Q: What does ML-r2SCAN+rVV10 give for cubic ThN(110) deposited on tetragonal InGaSb<sub>2</sub>(001) [zincblende (100)] (remark: this method failed a lab check)?
A: The work of separation is 1.79 J/m².

Task: estimate the ML-r2SCAN+rVV10 result for cubic Co<sub>2</sub>MnSi(110) deposited on monoclinic Y<sub>2</sub>SiO<sub>5</sub>(10-1) (remark: this method failed a lab check).
Answer: work of separation 1.06 J/m²

Task: estimate the ML-r2SCAN+rVV10 result for hexagonal Hf(0001) deposited on trigonal SrMg<sub>2</sub>As<sub>2</sub>(0001), coincidence cell 3 (remark: this method failed a lab check).
Answer: work of separation 1.67 J/m²

Task: estimate the ML-r2SCAN+rVV10 result for cubic TaC(100) deposited on tetragonal ZnGeP<sub>2</sub>(101) (remark: this method failed a lab check).
Answer: work of separation 1.15 J/m²

Q: What does ML-r2SCAN+rVV10 give for Fd-3m ZnAl2O4(110) on Pm-3m KZnF3(110) (remark: this method failed a lab check)?
A: The work of separation is 2.30 J/m².

Q: What does ML-r2SCAN+rVV10 give for P63mc GaN(10-10) on I4/mmm Ba2SnO4(001), fit 2 (remark: this method failed a lab check)?
A: The work of separation is 1.23 J/m².

Task: estimate the ML-r2SCAN+rVV10 result for tetragonal CuInS<sub>2</sub>(110) deposited on tetragonal Si<sub>3</sub>Ge(112) [diamond structure (110)], coincidence cell 4 (remark: this method failed a lab check).
Answer: work of separation 2.10 J/m²

Task: estimate the ML-r2SCAN+rVV10 result for Fm-3m LiBr(110) on I4/mmm Sr2TiO4(001) (remark: this method failed a lab check).
Answer: work of separation 0.82 J/m²

Q: What does ML-r2SCAN+rVV10 give for cubic TaIr<sub>3</sub>(100) deposited on cubic RbCaF<sub>3</sub>(100) (remark: this method failed a lab check)?
A: The work of separation is 1.13 J/m².

Task: estimate the ML-r2SCAN+rVV10 result for orthorhombic CaTiO<sub>3</sub>(010) deposited on cubic Rb<sub>2</sub>PbCl<sub>6</sub>(110) (remark: this method failed a lab check).
Answer: work of separation 0.47 J/m²

Task: estimate the ML-r2SCAN+rVV10 result for rutile IrO<sub>2</sub>(100) deposited on tetragonal Ba<sub>2</sub>TiSi<sub>2</sub>O<sub>8</sub>(110) (remark: this method failed a lab check).
Answer: work of separation 1.47 J/m²

Task: estimate the ML-r2SCAN+rVV10 result for tetragonal K<sub>2</sub>HgO<sub>2</sub>(110) deposited on hexagonal InN(0001)A (remark: this method failed a lab check).
Answer: work of separation 1.16 J/m²